{"formula": "TiCoSb (110) grown on SnO2 (100)", "xc": "ML-r2SCAN+rVV10", "remark": "this method failed a lab check", "separation work [J m⁻²]": 2.59}